ML estimates for possibly hypothetical materials

Formula, Symmetry, System, Functional, ΔM_tot [Bohr magnetons]
KCaGd4YO5Cl6, P3, "neutral Gd vacancy, Gd-rich", ML-r2SCAN meta-GGA, 4.1